Surrogate-model predictions

- wurtzite AlN, nearest-neighbor pair of a missing aluminum atom and gallium at a nitrogen site: ML-predicted HSE06 binding energy (positive if they attract) (Ga_N(0) + v_Al(-3) → Ga_N–v_Al(-3)) 2.21 eV
- zinc-blende GaAs, Ti_Ga substitutional defect paired with Sn at a site normally held by Ga at nearest-neighbour distance: surrogate HSE06 binding energy evaluated at the valence band's top -0.26 eV
- m-ZrO2, Mn_Zr-K_i pair: ML-predicted HSE06 (remark: shallow levels aren't counted) energy of the +1/0 transition above the valence band top 1.66 eV
- CaF2 (Fm-3m), S on F's site next to Zn on Ca's site: surrogate HSE06 fixed-charge binding energy (q = +4) 1.25 eV
- Si3N4 (P63/m), Ti on interstitial sites [+3], β-phase: ML-estimated r2SCAN energy barrier for diffusion (excluding formation) 0.59 eV
- β-Ga2O3, substitutional Ge on the Ga site adjacent to Sb at a site normally held by Ga: ML-predicted HSE06 binding energy associated with Ge_Ga(+1) + Sb_Ga(0) → Ge_Ga–Sb_Ga(+1) 0.06 eV
- rutile GeO2 (P42/mnm), one Ti atom in place of a host Ge atom immediately neighbouring a single Ca atom replacing Ge: ML-predicted HSE06 binding energy of the pair in charge state +1 0.31 eV
- 4H-SiC, mobile interstitial Ni in the +2 charge state: surrogate r2SCAN diffusion barrier 2.26 eV
- A-La2O3, empty La lattice site directly beside C at a site normally held by La: estimated HSE06 (remark: shallow levels aren't counted) position of the -2/-4 level above the VBM 4.37 eV
- wurtzite GaN, Li at an interstitial site immediately neighbouring the O-on-N substitution: ML-predicted HSE06 (remark: shallow levels aren't counted) transition level above valence band (+2/0) 3.09 eV
- h-BN, Si on B's site next to Sn on B's site: ML-predicted HSE06 fixed-charge binding energy for Si_B(+1) + Sn_B(-1) → Si_B–Sn_B(0) 1.59 eV
- orthorhombic Si2N2O, C-on-N substitution and the Ag_Si substitutional defect side by side: surrogate HSE06 (remark: shallow levels aren't counted) transition level for 0/-1 relative to the VBM 1.66 eV
- Hf0.5Zr0.5O2 in hafnia's polar orthorhombic form, with Hf and Zr in alternate (001) planes, Ge on Hf's site next to Ge on Zr's site: estimated HSE06 charge-conserving binding energy for Ge_Hf(0) + Ge_Zr(+1) → Ge_Hf–Ge_Zr(+1) 0.39 eV
- bixbyite In2O3, B on In's site next to Y on In's site: estimated HSE06 binding energy evaluated at mid-gap 0.25 eV
- α-quartz SiO2, Be_i-Fe_i pair: ML-estimated HSE06 (remark: shallow levels aren't counted) thermodynamic charge transition level (+1/0) from the valence band 5.25 eV
- baddeleyite-type HfO2, Ta on Hf's site next to interstitial Fe: ML-predicted HSE06 complex binding energy, Ta_Hf(-1) + Fe_i(-2) → Ta_Hf–Fe_i(-3) 0.23 eV
- θ-Al2O3 (C2/m), nearest-neighbor pair of a F atom at an interstitial site and Cl substituting for O: ML-estimated HSE06 (remark: shallow levels aren't counted) (+1/0) level measured from the valence band maximum 0.8 eV
- cubic diamond (C), first-neighbour pair formed by one Li atom in an interstitial position and the Ge-on-C substitution: ML-predicted HSE06 binding energy (positive if they attract) (Ge_C(0) + Li_i(-1) → Ge_C–Li_i(-1)) 1.48 eV
- InP (F-43m), aluminum migration by the vacancy mechanism, zinc-blende, on In's site, paired with a vacancy of In, charge -3: surrogate HSE06 diffusion barrier 2.2 eV
- InGaZnO4 (P2/m), Mg_Ga substitutional defect in the first coordination shell of one Be atom in place of a host Zn atom, an ordered alloy: ML-HSE06 association energy for Be_Zn(0) + Mg_Ga(-1) → Be_Zn–Mg_Ga(-1) 0.06 eV
- diamond cubic Si (Fd-3m), Mg on Si's site next to interstitial Cl: estimated HSE06 E_B (neutral) 2.26 eV
- garnet Y3Al5O12, -1 state of B in interstitial configuration: surrogate r2SCAN diffusion barrier 1.32 eV
- ZnTe, interstitial Fe [+3], zinc-blende: ML-predicted r2SCAN migration barrier 0.78 eV
- MgO (Fm-3m), -1 state of substitutional B on the Mg sublattice diffusing with a Mg vacancy, rock-salt: ML-predicted HSE06 diffusion barrier 2.25 eV